# Neural-network predictions for real and hypothetical materials

* Mn₅Cu₄ (I4/mmm, no. 139): ML-PBEsol electrical resistivity at 300 K 26.0 μΩ·cm
* TiCo₄IrO₈(11-20) (R-3m, no. 166), from the bulk band edges: ML-r²SCAN+U valence band maximum below the vacuum level 4.97 eV
* film of AuCu on GaP (001): ML-r²SCAN with HSE06 band edges (remark: this method failed a lab check) n-type Schottky barrier height 1.36 eV
* CdIn₄As₄S (R3m, no. 160), hydrogen in an interstitial position (Hᵢ): an ML model of the study of a defect (r²SCAN+rVV10, against HSE06's band edges) (remark: further charges may be stable) mid-gap defect formation energy in the most favourable chemical-potential limit 1.25 eV